Estimates, from a fitted model

Columns: ML-estimated bulk modulus [GPa]; ML-estimated formation enthalpy [eV atom⁻¹]; ML-estimated Debye temperature [K]
Na6CdSe4 28 -1.14 230
TmGaRh 110 -0.89 231
Ca12Ni17O29 140 -2.11 567
Gd0.9Pr0.1 36 -0.10 171
Li2Ga3N6 120 -0.47 597
EuCo2Ga9 80 -0.37 296
Dy3Mg2CoH15 68 -0.47 487
CeNi9Sn2 [P4/mbm, No. 127] 150 -0.31 354
ZnCl 18 -1.16 183
Sr2Y3Ni 30 -0.17 188
Sb2CO7 [Pbca, No. 61] 68 -1.47 375
CaHg2Sb2 45 -0.39 158
Rh4Ti5 190 -0.69 372
ScNiO3 200 -2.48 590
Si(SO3)2 24 -1.77 389
Zr2CO [P6_3/mmc, No. 194] 220 -2.06 576